Machine-learning estimates for real and hypothetical materials (not simulated directly).

Calculations on C22H24O16Cd2 in P-1 with ML-r²SCAN+rVV10 yield an electron effective mass of 5.1 electron masses. With ML-r²SCAN with HSE06 band edges, we obtain for La2Sn5 on AlN(0001) (remark: this method failed a lab check) an electron barrier of 2.27 eV.